Compound  Symmetry  Method  Work function [eV]
(001)-oriented ordered Ba₀.₂₅Sr₀.₇₅ surface  P2/m  ML-r²SCAN  2.43